Properties predicted by machine learning for known or invented materials (not first-principles results).

| crystal | symmetry | theory | absorption threshold for vertical transitions at α = 1 μm⁻¹ [eV] |
|---|---|---|---|
| Ra2PbMoO6 | I4/m | ML-r²SCAN+U shifted to the HSE06 gap | 2.6 |
| Cs2CdTeCl6 | I4/mmm | ML-r²SCAN+rVV10 shifted to the HSE06 gap | 2.3 |
| Al3CrO6 | No. 150 | ML-r²SCAN+U shifted to the HSE06 gap | 5.4 |
| CuInZrTe4 | No. 7 | ML-r²SCAN+rVV10 shifted to the HSE06 gap | 0.8 |
| Rb2Ba9H12Pd4S21 | P-3m1 | ML-r²SCAN+rVV10 shifted to the HSE06 gap | 2.5 |
| ordered Sr0.25Ca0.75F2 | No. 144 | ML-r²SCAN shifted to the HSE06 gap | 9.5 |
| KAuIn2S4 | P-3m1 | ML-r²SCAN+rVV10 shifted to the HSE06 gap | 2.7 |
| C12H16Cl2N4Ni | No. 14 | ML-r²SCAN+rVV10 shifted to the HSE06 gap | 4.6 |